Estimates, from a fitted model

Table. ML-estimated bandgap [eV].
indium cesium iodide (In0.99Cs0.01I3), 2.35
cesium rubidium chloride (Cs0.95Rb0.05Cl), 8.06
HgTeCl, 2.17
Be0.56P2Zn6.44O12 (Cmme), 4.99
EuBS1.8O1.2, 1.94
Br2CdHg6O3, 1.77
potassium gadolinium zinc selenide (KGdZnSe3), 2.81
magnesium cadmium selenide (Mg0.77Cd0.23Se), 3.30